Surrogate-model predictions

surrogate HSE06 gives a nearest-neighbor pair of a C interstitial and As in place of one N atom in w-AlN (remark: shallow levels aren't counted) a -1/-2 transition level relative to the CBM (downward) of 1.55 eV.

estimated HSE06 hybrid DFT predicts that In on Ga's site next to interstitial vanadium (V, which isn't a vacancy) in beta-Ga2O3 (C2/m) (remark: shallow levels aren't counted) has an E_c − ε(+3/+2) of 2.31 eV.

ML-predicted HSE06 gives Al on Si's site next to Ga on Si's site in Si-I (remark: shallow levels aren't counted) a charge transition level (0/-1) below the conduction band minimum of 0.73 eV.

ML-predicted HSE06 predicts that a complex of sodium at a germanium site and a sodium interstitial in SiGe, ordered as zinc blende (the real alloy is random) (remark: shallow levels aren't counted) has an energy of the 0/-1 transition below the conduction band bottom of 0.61 eV.

surrogate HSE06 gives Cl on N's site next to Mg on Si's site in orthorhombic Si2N2O (remark: shallow levels aren't counted) a E_C − ε(0/-2) of 1.69 eV.

estimated HSE06 gives the Sn_In-Te_O pair in crystalline InGaZnO4, with Ga and Zn ordered in rows (remark: shallow levels aren't counted) a +3/+1 level below the conduction band minimum of 2.23 eV.

estimated HSE06 predicts that the Mn_Ga-V_As pair in zinc-blende GaAs (remark: shallow levels aren't counted) has a E_C − ε(+2/0) of 1.17 eV.

estimated HSE06 gives Fe on the Hf sublattice immediately neighbouring a vacant O site in baddeleyite-type HfO2 (remark: shallow levels aren't counted) a E_C − ε(-1/-2) of 1.05 eV.

ML-predicted HSE06 predicts that a vacancy left by a missing N atom in the first coordination shell of interstitial F in bulk hexagonal BN (remark: shallow levels aren't counted) has an energy of the 0/-1 transition below the conduction band bottom of 0.64 eV.

surrogate HSE06 gives scandium in place of one lanthanum atom beside iron on the lanthanum site in rhombohedral LaAlO3 (remark: shallow levels aren't counted) a distance of the -2/-3 level below the conduction band of 0.11 eV.

ML-HSE06 gives the nearest-neighbour pair of As on the Al sublattice and the C-on-O substitution in theta-Al2O3 (C2/m) (remark: shallow levels aren't counted) a distance of the +2/+1 level below the conduction band of 4.56 eV.

ML-estimated HSE06 gives the first-neighbour pair formed by one Ni atom in an interstitial position and a single O vacancy in ceria (CeO2) (Fm-3m) (remark: shallow levels aren't counted) a +4/+3 thermodynamic level below the CBM of 1.72 eV.

surrogate HSE06 gives Ag in place of one Si atom next to an Al_Si substitution in alpha-quartz SiO2 (remark: shallow levels aren't counted) a E_C − ε(+1/0) of 7.29 eV.

surrogate HSE06 predicts that a single Si atom replacing Hf as a nearest neighbour of Sc at a site normally held by Hf in hafnon, HfSiO4 (remark: shallow levels aren't counted) has a transition level below conduction band (-2/-3) of 1.51 eV.

surrogate HSE06 gives a nitrogen interstitial beside gallium substituting for magnesium in rock-salt MgO (remark: shallow levels aren't counted) a distance of the 0/-1 level below the conduction band of 0.64 eV.

ML-estimated HSE06 predicts that the V_Ge defect in the first coordination shell of Cd on the Ge sublattice in rutile GeO2 (remark: shallow levels aren't counted) has a -4/-5 transition level relative to the CBM (downward) of 1.14 eV.